Surrogate-model predictions

We ran estimated r2SCAN+rVV10 on Cmcm CrB(010) on R32 Ni3Se2(11-20) and found that its work of interfacial separation is 4.58 J m⁻².